Machine-learning estimates, not calculations

{"compound": "Zn (10-10) on Pt3Ge2 (100)", "method": "ML-r²SCAN+rVV10", "work of separation W_sep [J/m²]": 2.61}